A machine-learned model estimated all of the following values to approximate the stated functional; they are not calculations or measurements. Some random noise has been added.

According to ML-predicted HSE06, the neutral-pair binding energy (positive when the pair is more stable than its separate neutral parts) for interstitial Li adjacent to the Na interstitial in silicon equals 0.7 eV.
For the total complex binding energy (summed formation energies of the neutral constituents minus that of the neutral cluster) for a vacant site bordered by three Bi and one Al in substitutional positions in Ge, the ML-predicted HSE06 value is 5.3 eV.
We consider one Mo atom in an interstitial position added to a complex of one vacancy and three Sb on adjoining lattice sites in germanium, for which the ML-predicted HSE06 trap binding energy (last interstitial only, all species neutral, positive if trapped) is about 1.8 eV.
Going by ML-predicted HSE06, the pair binding strength (energy by which the neutral pair lies below its separate neutral constituents) for a complex of Sr on the Si sublattice and Br at a site normally held by Si at nearest-neighbour separation in SiGe should be about 1.30 eV.
Evaluating the binding energy for one Cl atom in an interstitial position and the Re-on-Ge substitution in adjacent positions in the Ge lattice (remark: all defects neutral) with ML-predicted HSE06 gives about 1.2 eV.
The ML-predicted HSE06 number for the trapping energy (energy released when the neutral cluster binds one more neutral interstitial) of interstitial Na bound to a single SV defect in silicon is 2.50 eV.
The ML-predicted HSE06 data give the binding energy (drop in energy from two distant neutral defects to one neutral pair) for Na at an interstitial site in the first coordination shell of an interstitial Cr atom in SiGe as 0.8 eV.
For a system consisting of the Mg2V complex in silicon with an extra Hf atom between lattice sites attached (remark: all defects neutral), the ML-predicted HSE06 interstitial trapping energy is 2.5 eV.
The value we adopt for the ML-predicted HSE06 binding energy (separated minus paired, all defects neutral) of an extra Mn atom between lattice sites paired with the P_Si substitutional defect at nearest-neighbour distance in SiGe, ordered as zinc blende (the real alloy is random) is 0.8 eV.
Q: What is the ML-predicted HSE06 binding energy (neutral pair relative to its separate neutral parts, positive if bound) for the Hf_i defect paired with a single vanadium interstitial at nearest-neighbour distance in Ge (Fd-3m)? A: 1.49 eV.
